Machine-learning estimates, not calculations

Within ML-predicted r2SCAN+rVV10, bcc Li(110) with a bcc Na(110) overlayer is found to have an ideal work of separation (W_sep) of 0.66 J m-2.

orthorhombic LaRh(010) with a hexagonal Hf5Si3(0001) overlayer was studied in ML-predicted r2SCAN+rVV10, where its ideal work of separation (W_sep) equals 2.31 J m-2.

monoclinic Co2Al9(101) with a monoclinic Pt6Si5(001) overlayer was studied in ML-predicted r2SCAN+rVV10, where its ideal work of separation (W_sep) equals 3.38 J m-2.

Within ML-predicted r2SCAN+rVV10, Hf(0001) bonded to Pd2Si(10−11) (remark: this method has passed no lab check, and failed one on pairs that react) is found to have a separation work of 3.91 J m-2.

cubic LuS(100) with a tetragonal Ta5Ge3(110) overlayer was studied in ML-predicted r2SCAN+rVV10, where its ideal work of separation (W_sep) equals 2.09 J m-2.

rhombohedral SnSb2Te4(0001) with a monoclinic NbSb2(20-1) overlayer was studied in ML-predicted r2SCAN+rVV10 (remark: this method failed a lab check: work of separation), where its ideal work of separation (W_sep) equals 0.4 J m-2.

Within ML-predicted r2SCAN+rVV10, F-43m GaN(100) on F-43m AlSb(100) is found to have an ideal work of separation (W_sep) of 3.48 J m-2.

Within ML-predicted r2SCAN+rVV10, monoclinic PbTi3O7(001) with a hexagonal InGaO3(0001) overlayer is found to have an ideal work of separation (W_sep) of 1.15 J m-2.

Within ML-predicted r2SCAN+rVV10, hexagonal SrAgP(10-10) with a cubic Fe(110) overlayer (remark: this method failed a lab check: work of separation) is found to have an ideal work of separation (W_sep) of 1.95 J m-2.

Within ML-predicted r2SCAN+rVV10, cubic Lu2Ti2O7(110) with a rock-salt HoN(100) overlayer is found to have an ideal work of separation (W_sep) of 1.18 J m-2.

Within ML-predicted r2SCAN+rVV10, α-BaCu2S2(100) with a fcc Ag(100) overlayer (remark: this method failed a lab check: work of separation) is found to have an ideal work of separation (W_sep) of 1.5 J m-2.

bcc Mo(100) with a fluorite-type PtIn2(110) overlayer was studied in ML-predicted r2SCAN+rVV10, where its ideal work of separation (W_sep) equals 3.1 J m-2.

Within ML-predicted r2SCAN+rVV10, orthorhombic YAlO3(100) with a cubic Cu3VS4(110) overlayer is found to have an ideal work of separation (W_sep) of 1.13 J m-2.

P63/mmc Ti2GaC(0001) on R-3 SbI3(01-12) was studied in ML-predicted r2SCAN+rVV10 (remark: this method failed a lab check: work of separation), where its ideal work of separation (W_sep) equals 2.75 J m-2.

Within ML-predicted r2SCAN+rVV10, Cmcm BaPd(010) on Fm-3m DyH2(110) is found to have an ideal work of separation (W_sep) of 0.81 J m-2.

monoclinic Cu2SiS3(010) with a rhombohedral MnTiO3(10-14) overlayer was studied in ML-predicted r2SCAN+rVV10, where its ideal work of separation (W_sep) equals 1.09 J m-2.

Within ML-predicted r2SCAN+rVV10, rhombohedral Bi(0001) with a hexagonal FeSn(10-10) overlayer is found to have an ideal work of separation (W_sep) of 0.92 J m-2.

Within ML-predicted r2SCAN+rVV10, Pmmn Cu3Sn(100) on Pnma ZrPtGe(101) is found to have an ideal work of separation (W_sep) of 2.59 J m-2.

I-4 ZnGa2Te4(100) on Pmmm KAuO2(010) was studied in ML-predicted r2SCAN+rVV10, where its ideal work of separation (W_sep) equals 0.26 J m-2.

cubic ScF3(110) with a rock-salt KI(110) overlayer was studied in ML-predicted r2SCAN+rVV10, where its ideal work of separation (W_sep) equals 0.58 J m-2.

Pm-3m YPd3(110) on Pnma SrZrO3(010) was studied in ML-predicted r2SCAN+rVV10 (remark: this method failed a lab check: work of separation), where its ideal work of separation (W_sep) equals 1.83 J m-2.

hexagonal ZnO(0001)A with a hexagonal CuScO2(10-10) overlayer was studied in ML-predicted r2SCAN+rVV10, where its ideal work of separation (W_sep) equals 1.73 J m-2.

hexagonal Ti(10-11) with a cubic TiIr3(111) overlayer was studied in ML-predicted r2SCAN+rVV10, where its ideal work of separation (W_sep) equals 5.53 J m-2.

rhombohedral B6P(0001) with a rhombohedral CaPtF6(01-12) overlayer was studied in ML-predicted r2SCAN+rVV10, where its ideal work of separation (W_sep) equals 1.55 J m-2.